Formula; Symmetry; System; Theory; Remark; Result
(001)-oriented Cs9K3Li4Ge16 surface; I4/mmm; -; an ML model of the study of adsorption in HSE06 (starting from r2SCAN's structures); -; adsorption energy of S by HSE06 -1.03 eV
AgZnGaF6; P-31c; -; ML-r2SCAN; -; electronic permittivity 2.34
S in Pd at 650 K; -; -; ML-r2SCAN; -; free energy of segregation to grain boundaries -1.07 eV
silicon (Si); Im-3m; isolated Ga solute atom; ML-r2SCAN; -; heat of solution from its element 0.72 eV
Cu (001)/Re-terminated ReB2 (0001) interface; -; -; ML-r2SCAN+rVV10; this method failed a lab check; work of separation 4.07 J/m²
USb2; C2/m; neutral Sb vacancy, Sb-rich; ML-r2SCAN+rVV10; -; formation energy 1.58 eV
Na4Mg3Si4O13; P-1; -; ML-r2SCAN; -; formation energy -2.83 eV per atom
(110)-oriented MnFePd6 surface; P4/mmm; -; ML-r2SCAN; -; surface energy 1.81 J/m²
4H-SiC channel with an a-Al2Sn2O7 dielectric; -; -; ML-r2SCAN with hybrid band edges; "a learned potential made the glass; this method failed a lab check"; electron barrier -1.23 eV
(10-11)-oriented HfNb2P surface; P3m1; -; ML-r2SCAN; -; surface energy 2.17 J/m²
CdGaSbSe; R3m; Li on Cd's site; ML-DD-RSH-CAM; further charges may be stable; transition level above valence band (0/-1) 0.00 eV
HfS2; P-3m1; S migration by the vacancy mechanism, charge: -2, path: the easiest; ML-r2SCAN+rVV10 on a learned potential's paths; -; migration barrier 1.74 eV